# Properties predicted by machine learning for known or invented materials (not calculations)

ML-r²SCAN predicts that ThAgAsO (P4/nmm) has a static dielectric constant of 39.3.